Surrogate-model predictions for possibly hypothetical materials (not first-principles results):

Si₂H₂CuN₃ (P-1) / ML-HSE / estimated band gap 3.8 eV
hexagonal titanium silicon carbide (0001)/cubic lead polonide (100) interface / ML-r²SCAN+rVV10 with HSE06 band edges (remark: this method failed a lab check) / Schottky barrier to the conduction band -0.2 eV
Mg2Os4SiI8 (P3m1), (0001) surface / ML-r²SCAN+rVV10 / surface energy γ 0.1 J/m2
(001) Cd₉Ca₃Ac₄Fe₈O₃₀ surface (P1) / ML-r²SCAN+U / surface energy γ 1.1 J/m2
Ti₃LaRh₄ (Cmmm), neutral rhodium vacancy defect, rhodium-rich environment / ML-r²SCAN / formation energy E_f 2.2 eV
amorphous 64SnO₂·24HfO₂·12WO₃ / ML-r²SCAN (remark: a learned potential made the glass) / static dielectric constant ε_0 15
manganese orthovanadate (Cmce), neutral manganese vacancy defect, manganese-rich environment / ML-r²SCAN / formation energy E_f 4.4 eV
(10-11) Ba₃Tm₄O₉ surface (R32) / ML-r²SCAN+U (remark: 4f levels left out) / ionization energy 4.8 eV
tetragonal strontium hydride bromide (001)/orthorhombic ruthenium diantimonide (010) heterojunction / ML-r²SCAN+rVV10 with HSE06 band edges / band offset VBM(SrHBr) − VBM(RuSb₂) -1.7 eV
orthorhombic cadmium diphosphide (100)/cubic aluminum arsenide (110) heterojunction / ML-r²SCAN+rVV10 with HSE06 band edges / band offset VBM(CdP₂) − VBM(AlAs) 0.0 eV
P-3m1 PtSe2(0001) on R-3c Ga2O3(10-11) / ML-r²SCAN+rVV10 (remark: this method failed a lab check) / interface separation energy 0.4 J/m2
amorphous Ag₃₁Te₆Se₆₃ / ML-r²SCAN+rVV10 (remark: a learned potential made the glass) / E 30 GPa